Predictions of a model fitted to DFT for known or invented materials (not calculations):

Al3Ce (P63/mmc) | ML-DFT (r2SCAN) | square root of the mean-square Fermi velocity 2.53 ×10⁵ m/s
BaCa6Al3SiPt4 (Pmmm) | ML-DFT (r2SCAN) | square root of the mean-square Fermi velocity 3.68 ×10⁵ m/s
RhAg2Al7Li (P3) | ML-DFT (r2SCAN) | square root of the mean-square Fermi velocity 7.9 ×10⁵ m/s
TbSn3Bi5 (P3m1) | ML-r2SCAN+rVV10 | square root of the mean-square Fermi velocity 5.69 ×10⁵ m/s
Ni3Co2Fe3Y4 (Fmmm) | ML-DFT (r2SCAN) | square root of the mean-square Fermi velocity 2.42 ×10⁵ m/s
Al3PdMg2 (R-3m) | ML-DFT (r2SCAN) | square root of the mean-square Fermi velocity 8.9 ×10⁵ m/s
Mg3AgB8Ir8 (Fddd) | ML-DFT (r2SCAN) | square root of the mean-square Fermi velocity 4.31 ×10⁵ m/s
Hf2Ir12Si7 (P-3) | ML-DFT (r2SCAN) | square root of the mean-square Fermi velocity 2.72 ×10⁵ m/s
ZrRu6Sn (P4/mmm) | ML-DFT (r2SCAN) | square root of the mean-square Fermi velocity 3.48 ×10⁵ m/s
Mn2SiNi7Sn2Ge5C (R-3) | ML-DFT (r2SCAN) | square root of the mean-square Fermi velocity 3.56 ×10⁵ m/s
NdMg4SiPt3Au3 (P63/mmc) | ML-DFT (r2SCAN) | square root of the mean-square Fermi velocity 6.51 ×10⁵ m/s
RhHfSc2Ca (P4/mmm) | ML-DFT (r2SCAN) | square root of the mean-square Fermi velocity 2.69 ×10⁵ m/s